Machine-learning estimates, not calculations

monoclinic HfO2 [P21/c], Sn_Hf-Na_i complex / ML-HSE06 (remark: shallow levels aren't counted) / (1+/1-) CTL above the VBM 4.26 eV